Machine-learning estimates for materials that may not exist

Nb2Al2Ge3Mo9Ir4 [Immm] by ML-r2SCAN meta-GGA → states at the Fermi level 0.424 per eV per atom
FO₄ScW [#12] by ML-r2SCAN with spin–orbit coupling → conduction spin splitting coefficient α 0.0000 eV Å
K₂NiO₄Pb [#119] by ML-r2SCAN+U shifted to the HSE06 gap → refractive index at 589 nm (across c) 2.34
AsHg₂O₇V [#8] by ML-HSE06 hybrid DFT → predicted least direct gap 3.50 eV